Compound, Symmetry, System, Theory, Result
Ba2Mg2NpS5, C2/m, at 300 K, ML-DFT-r2SCAN, lattice thermal conductivity κ_pure of isotopically pure material 3.2 W/(m K)
ZrCu2Ga, Fm-3m, -, ML-DFT-r2SCAN, room-temperature resistivity 17 μΩ cm